Surrogate-model predictions

[ML-predicted r2SCAN+rVV10] Pm-3n W(100) on Pnma Ir2Si(001): interfacial work of separation = 5.41 J/m2